# Properties predicted by machine learning for known or invented materials

When Ni incorporated on the Cu sublattice in monoclinic Cu$_6$Zn$_3$Sn$_3$Se$_4$S$_8$ in Cm is calculated with an ML model of the study of a defect (r2SCAN, against HSE06's band edges) (remark: further charges may be stable), the mid-gap defect formation energy in the most favourable chemical-potential limit is 0.53 eV.